Surrogate-model predictions

formula & symmetry & system & method & result \\
\hline
4H-SiC & - & O on C's site next to Sc on Si's site & surrogate HSE06 & binding energy (positive if they attract) (between neutral defects) 3.86 eV \\
HfO2 & Pca21 & Ti_Hf-Mn_i complex & surrogate HSE06 & defect-pair binding energy for Ti_Hf(-2) + Mn_i(-2) → Ti_Hf–Mn_i(-4) -0.03 eV \\